Throughout this document, values are a machine-learned model's estimates of what the named functional would produce, not calculations or measurements. Some random noise has been added.

ML-predicted DFT-HSE06 puts the total binding energy for a complex of one vacancy and two S and two P on adjoining lattice sites in diamond cubic Si (Fd3̄m) (remark: all defects neutral) at 9.1 eV.
Evaluating the pairing energy for neutral pair from neutral constituents (energy released on pairing) for the complex formed by As on the Ge site and the Ni interstitial in zincblende Si₀.₅Ge₀.₅ (ordered alloy) with ML-predicted DFT-HSE06 gives 0.1 eV.
As for In on a lattice site paired with interstitial Fe in Ge, the binding energy (positive if they attract) (between neutral defects) with ML-predicted DFT-HSE06 comes out at 0.8 eV.
Within ML-predicted DFT-HSE06, the neutral-interstitial binding energy for the O_i defect held at a vacancy with three N on neighbouring lattice sites in diamond-cubic germanium comes to about 0.8 eV.
Using ML-predicted DFT-HSE06, we find that the interstitial trapping energy (energy before capture minus energy after, neutral charge states throughout) for interstitial hydrogen bound to a cluster of two Sn substituted next to a vacancy in diamond cubic elemental silicon (Fd-3m) is 2.33 eV.
For reference, the ML-predicted DFT-HSE06 total binding energy for a vacant site bordered by three Ge and one Sn in substitutional positions in Si (remark: all defects neutral) is 2.7 eV.
System: the AsV cluster in diamond-cubic Ge (Fd-3m, cubic) with nitrogen at an interstitial site attached; functional: ML-predicted DFT-HSE06; interstitial binding energy (relative to the existing neutral cluster and a distant neutral interstitial, positive if bound): about 3.1 eV.
